# Neural-network predictions for known or invented materials

Task: estimate the ML-r2SCAN result for FeNbO3(TeO3) [#2].
Answer: elastic constant (C33) 155 GPa

Task: estimate the ML-r2SCAN result for the Sr-In compound Sr28In11 [#44].
Answer: rms Fermi velocity 1.85 ×10⁵ m/s

Q: What does ML-r2SCAN+U give for ordered LiCd0.5Mg0.5F3 [#146]?
A: The electron mass (in the ab plane) is 0.65 m_e.

Q: What does ML-r2SCAN+rVV10 give for KPrCdS3 (potassium praseodymium cadmium sulfide) [#160] (at 300 K)?
A: The isochoric heat capacity is 1.43 MJ/(m³ K).